Surrogate-model predictions for known or invented materials

According to ML-HSE06 + SOC, the CdSe/Hg0.125Mg0.875S0.25Se0.4375Te0.3125 heterojunction on a (110) MgS0.3125Te0.6875 substrate (remark: this method failed a lab check) has a conduction-band offset (Hg0.125Mg0.875S0.25Se0.4375Te0.3125 minus CdSe) of 0.74 eV.

At the ML-HSE06 + SOC level, the In0.625Ga0.375As/Hg0.5Zn0.5S0.3125Se0.6875 heterojunction on a (110) ZnSe substrate (remark: this method failed a lab check) shows a conduction-band offset (Hg0.5Zn0.5S0.3125Se0.6875 minus In0.625Ga0.375As) of -0.33 eV.

According to ML-HSE06 + SOC, the Zn0.9375Mg0.0625S0.9375Te0.0625/MgS heterojunction on a (110) GaAs substrate (remark: this method failed a lab check) has a conduction-band offset (MgS minus Zn0.9375Mg0.0625S0.9375Te0.0625) of 0.69 eV.

At the ML-HSE06 + SOC level, the Ge0.90625Sn0.09375/Si0.40625Ge0.59375 heterojunction on a (001) Si0.5Ge0.5 substrate (remark: this method failed a lab check) shows a conduction-band offset (Si0.40625Ge0.59375 minus Ge0.90625Sn0.09375) of -0.07 eV.

At the ML-HSE06 + SOC level, the Si0.125Ge0.875/Si0.5Ge0.5 heterojunction on a (001) Si0.25Ge0.75 substrate (remark: this method failed a lab check) shows a conduction-band offset (Si0.5Ge0.5 minus Si0.125Ge0.875) of -0.32 eV.

According to ML-HSE06 + SOC, the In0.125Al0.5Ga0.375Sb/InAs0.75Sb0.25 heterojunction on a (001) GaAs0.375Sb0.625 substrate (remark: this method failed a lab check) has a conduction-band offset (InAs0.75Sb0.25 minus In0.125Al0.5Ga0.375Sb) of -1.08 eV.

At the ML-HSE06 + SOC level, the In0.0625Al0.3125Ga0.625P/In0.0625Al0.9375P heterojunction on a (001) GaAs substrate (remark: this method failed a lab check) shows a conduction-band offset (In0.0625Al0.9375P minus In0.0625Al0.3125Ga0.625P) of -0.26 eV.

According to ML-HSE06 + SOC, the Al0.75Ga0.25As0.3125P0.5625Sb0.125/Ge heterojunction on a (110) ZnSe substrate (remark: this method failed a lab check) has a conduction-band offset (Ge minus Al0.75Ga0.25As0.3125P0.5625Sb0.125) of 0.03 eV.

At the ML-HSE06 + SOC level, the ZnS0.1875Se0.8125/GaAs heterojunction on a (001) GaAs substrate (remark: this method failed a lab check) shows a conduction-band offset (GaAs minus ZnS0.1875Se0.8125) of -0.12 eV.

According to ML-HSE06 + SOC, Al0.1875Ga0.8125As/In0.3125Ga0.6875As on Ge(110) (remark: this method failed a lab check) has a conduction-band offset (In0.3125Ga0.6875As minus Al0.1875Ga0.8125As) of -0.37 eV.

At the ML-HSE06 + SOC level, the In0.0625Al0.9375As0.5P0.5/Si0.28125Ge0.71875 heterojunction on a (001) Si substrate (remark: this method failed a lab check) shows a conduction-band offset (Si0.28125Ge0.71875 minus In0.0625Al0.9375As0.5P0.5) of 0.23 eV.

At the ML-HSE06 + SOC level, the AlAs0.4375P0.5625/AlP heterojunction on a (001) AlAs0.875Sb0.125 substrate (remark: this method failed a lab check) shows a conduction-band offset (AlP minus AlAs0.4375P0.5625) of -0.16 eV.